Machine-learning estimates, not calculations

C2/m NbAs2(20-1) on I4/mcm Fe2B(101) by surrogate r2SCAN+rVV10 → ideal work of separation (W_sep) 2.74 J m-2
Pm-3m SrTl(111) on R-3 La4Ti3O12(0001) by surrogate r2SCAN+rVV10 (remark: this method failed a lab check: work of separation) → ideal work of separation (W_sep) 1.71 J m-2
Zr5Ge3(0001) on vanadium(111) by surrogate r2SCAN+rVV10 → ideal work of separation (W_sep) 3.81 J m-2
Fm-3m NbC(100) on P63/mmc MoS2(0001) by surrogate r2SCAN+rVV10 (remark: this method failed a lab check: work of separation) → ideal work of separation (W_sep) 0.69 J m-2
Na(110) on HfSi(210) (FeB structure) by surrogate r2SCAN+rVV10 (remark: this method has passed no lab check, and failed one on pairs that react) → separation work 1.08 J m-2
Hf3AlN(010) on tantalum nitride (11-20) (P-6m2) by surrogate r2SCAN+rVV10 → ideal work of separation (W_sep) 4.03 J m-2
P63/mmc Tb(10-10) on Fm-3m LaMg3(100) by surrogate r2SCAN+rVV10 → ideal work of separation (W_sep) 1.92 J m-2
titanium digermanide (010) on molybdenum diselenide (0001) by surrogate r2SCAN+rVV10 (remark: this method failed a lab check: work of separation) → ideal work of separation (W_sep) 0.38 J m-2
Zr2InN(0001) on RbLuO2(0001) by surrogate r2SCAN+rVV10 (remark: this method failed a lab check: work of separation) → ideal work of separation (W_sep) 0.61 J m-2
Ti6Ge5(010) on strontium oxide (100) by surrogate r2SCAN+rVV10 (remark: this method failed a lab check: work of separation) → ideal work of separation (W_sep) 1.11 J m-2
cesium chloride (110) on silver oxide (110) by surrogate r2SCAN+rVV10 → ideal work of separation (W_sep) 0.75 J m-2
LaCuO3(11-20) on SRO(100) by surrogate r2SCAN+rVV10 → ideal work of separation (W_sep) 3.29 J m-2
Ta3Al2C(110) on β-W(110) by surrogate r2SCAN+rVV10 → ideal work of separation (W_sep) 5.58 J m-2
PtCoO2(01-12) on zinc cyanamide (110) by surrogate r2SCAN+rVV10 (remark: this method failed a lab check: work of separation) → ideal work of separation (W_sep) 1.24 J m-2
Pmmn Cu3Al(021) on Fm-3m Ac(100) by surrogate r2SCAN+rVV10 → ideal work of separation (W_sep) 2.6 J m-2
rhombohedral indium monoselenide (0001) on Ba2ZnBi2(110) by surrogate r2SCAN+rVV10 → ideal work of separation (W_sep) 0.37 J m-2
rubidium tetrafluoroaluminate (100) on scandium vanadate (100) by surrogate r2SCAN+rVV10 → ideal work of separation (W_sep) 0.73 J m-2
Mo3Te4(10-11) on Cu3Al(001) by surrogate r2SCAN+rVV10 → ideal work of separation (W_sep) 1.18 J m-2
P4/mmm NbRu(101) on Fm-3m Ni(100) by surrogate r2SCAN+rVV10 → ideal work of separation (W_sep) 4.89 J m-2
silver(100) on Pd5B2(201) by surrogate r2SCAN+rVV10 → ideal work of separation (W_sep) 2.59 J m-2
Nb3Pt(111) on barium fluoride (111) by surrogate r2SCAN+rVV10 (remark: this method failed a lab check: work of separation) → ideal work of separation (W_sep) 1.47 J m-2
diiron boride (101) on silicon(110) by surrogate r2SCAN+rVV10 (remark: this method failed a lab check: work of separation) → ideal work of separation (W_sep) 3.37 J m-2
magnesium(10-10) on tantalum nitride (10-11) (P-62m) by surrogate r2SCAN+rVV10 → ideal work of separation (W_sep) 2.09 J m-2
P42/mnm IrO2(110) on F-43m BP(100) by surrogate r2SCAN+rVV10 (remark: this method failed a lab check: work of separation) → ideal work of separation (W_sep) 3.5 J m-2
Pm-3m SrHg(110) on Pnnm RuAs2(010) by surrogate r2SCAN+rVV10 (remark: this method failed a lab check: work of separation) → ideal work of separation (W_sep) 1.68 J m-2
Nb3S4(10-10) on scandium digermanide (021) by surrogate r2SCAN+rVV10 → ideal work of separation (W_sep) 1.73 J m-2
RbSmO2(0001) on tetragonal zirconia(001) by surrogate r2SCAN+rVV10 → ideal work of separation (W_sep) 0.33 J m-2
yttrium hexaboride (110) on PtSb(10-10) by surrogate r2SCAN+rVV10 → ideal work of separation (W_sep) 1.93 J m-2
Pb(111) on Ta-ended TaN(10−12) (tungsten carbide structure) by surrogate r2SCAN+rVV10 (remark: this method has passed no lab check, and failed one on pairs that react) → separation work 2.49 J m-2
Pb(111) on ZrC(110) (rock salt structure) by surrogate r2SCAN+rVV10 (remark: this method has passed no lab check, and failed one on pairs that react) → separation work 2.18 J m-2
magnesium oxide (100) on bismuth selenide (0001) by surrogate r2SCAN+rVV10 → ideal work of separation (W_sep) 0.33 J m-2
cadmium(0001)/wurtzite-type beryllium oxide (10−10) by surrogate r2SCAN+rVV10 (remark: this method failed a lab check: a work of adhesion's change between two substrates) → separation work 0.39 J m-2